Rough figures, taken from calculations and perturbed at random

When a complex of Ca incorporated on the Al sublattice and La incorporated on the Al sublattice in alpha-Al2O3 (R-3c, no. 167) is calculated with approximate hybrid DFT (HSE06) (remark: the host may rearrange around Ca_Al–La_Al(+1)), the binding energy of the complex for Ca_Al^{×} + La_Al^{•} → (Ca_Al-La_Al)^{•} (energy cost of separating the pair) is 0.92 eV.

When a complex of Cd incorporated on the Ga sublattice and a F interstitial defect in hexagonal GaN is calculated with approximate hybrid DFT (HSE06) (remark: Cd_Ga–F_i can rearrange into a lower defect; F_i can rearrange into a lower defect), the binding energy of the complex for E_F at midgap (energy cost of separating the pair) is 0.04 eV.

When Ti incorporated on the Mo sublattice in molybdenite (MoS2) (P63/mmc, no. 194) is calculated with approximate hybrid DFT (HSE06), the (2−/1−) CTL above the VBM is 0.25 eV.

We ran approximate hybrid DFT (HSE06) on N on O's site next to Ti on Hf's site in HfO2 (Pca21) and found that its binding energy of the complex for N_O^{•} + Ti_Hf^{×} → (N_O-Ti_Hf)^{•} (energy cost of separating the pair) is 1.29 eV.

We ran approximate hybrid DFT (HSE06) on Li on Al's site next to interstitial H in wurtzite AlN (P63mc) and found that its binding energy of the complex for Li_Al^{×} + H_i^{•} → (Li_Al-H_i)^{•} (energy cost of separating the pair) is 1.16 eV.

When Al on Hf's site next to Mg on Hf's site in HfZrO4 (Pc) (an ordered alloy) is calculated with approximate hybrid DFT (HSE06), the binding energy of the complex for Al_Hf′ + Mg_Hf′′ → (Al_Hf-Mg_Hf)′′′ (energy cost of separating the pair) is -0.22 eV.

We ran approximate hybrid DFT (HSE06) on a complex of Cl incorporated on the C sublattice and vanadium incorporated on the Si sublattice in 4H-SiC (remark: Cl_C–vanadium_Si(+4) may not be converged; at or just beyond a band edge in HSE06) and found that its (3+/4+) CTL above the VBM is 0.51 eV.

We ran approximate DFT (r2SCAN) on vacancy-assisted diffusion of substitutional F on O sites in bixbyite In2O3 (+3 charge state) (remark: The guest and the vacancy have formal charges of one sign, so they may repel, and be kept together only by the definition) and found that its 3D migration barrier is 0.77 eV.

When a complex of P incorporated on the Si sublattice and Zr incorporated on the Si sublattice in low quartz (SiO2) is calculated with approximate hybrid DFT (HSE06), the binding energy of the complex for neutral defects (energy cost of separating the pair) is 0.87 eV.

We ran approximate hybrid DFT (HSE06) on a complex of Mg incorporated on the Zr sublattice and Mg incorporated on the Zr sublattice in monoclinic ZrO2 (P21/c, no. 14) (remark: the host may rearrange around Mg_Zr–Mg_Zr(0); the host may rearrange around Mg_Zr–Mg_Zr(-1)) and found that its (1−/0) CTL above the VBM is 1.78 eV.

When a complex of Cl incorporated on the S sublattice and Cl incorporated on the S sublattice in tungstenite (WS2) (P63/mmc, no. 194) is calculated with approximate hybrid DFT (HSE06), the binding energy of the complex for Cl_S^{×} + Cl_S^{×} + e⁻ → (Cl_S-Cl_S)′ (energy cost of separating the pair) is 0.13 eV.

We ran approximate hybrid DFT (HSE06) on the B–vacancy pair in diamond cubic Si and found that its binding energy of the complex for B_Si′ + V_Si^{×} → (B_Si-V_Si)′ (energy cost of separating the pair) is -0.59 eV.

When a complex of O incorporated on the N sublattice and O incorporated on the N sublattice in h-BN (P63/mmc, no. 194) is calculated with approximate hybrid DFT (HSE06), the (0/1+) CTL below the CBM is 2.5 eV.

When a complex of O incorporated on the P sublattice and S incorporated on the P sublattice in 3C-GaP is calculated with approximate hybrid DFT (HSE06) (remark: the host may rearrange around O_P–S_P(0)), the (0/2+) CTL above the VBM is 0.8 eV.

When a complex of C incorporated on the O sublattice and interstitial Ga in β-Ga2O3 is calculated with approximate hybrid DFT (HSE06) (remark: C_O–Ga_i(+6) may not be converged), the binding energy of the complex for C_O^{•••} + Ga_i^{•••} → (C_O-Ga_i)^{••••••} (energy cost of separating the pair) is -1.71 eV.

When B on Si's site next to P on Si's site in HfSiO4 (I41/amd) is calculated with approximate hybrid DFT (HSE06), the binding energy of the complex for B_Si^{×} + P_Si^{•} → (B_Si-P_Si)^{•} (energy cost of separating the pair) is 0.05 eV.

We ran approximate hybrid DFT (HSE06) on a complex of Hf incorporated on the La sublattice and Sr incorporated on the La sublattice in A-La2O3 and found that its (0/1+) CTL above the VBM is 0.17 eV.